Task: estimate the ML-r2SCAN result for YInN2 (P-6m2) (temperature: 300).
Answer: average lattice thermal conductivity κ_L at room temperature without isotope scattering (Boltzmann transport equation, r2SCAN) 33 W/(m·K)

Q: What does ML-HSE06 give for P on C's site in Al5C3N (P63mc) (remark: further charges may be stable)?
A: The trap level E_t − E_v (+1/0) is 1.67 eV.

Q: What does ML-r2SCAN give for Mg3O2 (P4/nmm)?
A: The E_f is -2.26 eV atom⁻¹.

Task: estimate the ML-r²SCAN+rVV10 with HSE06 band edges result for Pt(100) deposited on BaCu2S2(001) (remark: this method failed a lab check).
Answer: E_c − E_F at the interface 1.58 eV

Q: What does ML-r2SCAN give for a neutral O vacancy in Mg2InTaO6 (Fm-3m) (O-rich)?
A: The formation energy is 4.65 eV.

Task: estimate the ML-r2SCAN result for Li7CuBr8 (Fm-3m).
Answer: shear modulus G 17.2 GPa

Q: What does ML-HSE06 give for Ca4ThN5 (I4/m)?
A: The estimated bandgap energy is 0.12 eV.

Task: estimate the ML-r2SCAN result for Hf3GeC(150) (Cmcm).
Answer: surface energy per unit area 2.13 J/m^2